Machine-learning estimates, not calculations

crystal	space group	system	functional	remark	result
tetragonal zirconium silicate	I4₁/amd	Ta incorporated on the Si sublattice adjacent to Mn incorporated on the Zr sublattice (Ta_Si–Mn_Zr)	estimated HSE06	shallow levels aren't counted	acceptor level (1-/0) above Ev 3.26 eV
β-gallium oxide	C2/m	Mo incorporated on the Ga sublattice adjacent to Mo incorporated on the Ga sublattice (Mo_Ga–Mo_Ga)	surrogate HSE06	shallow levels aren't counted	donor level (0/1+) above Ev 3.07 eV